Machine-learning estimates, not calculations

Sn_Hf-N_O in monoclinic HfO2 was studied in ML-hybrid DFT (HSE06) (remark: shallow levels aren't counted), where its (+5/+4) charge transition level above the VBM equals 0.57 eV.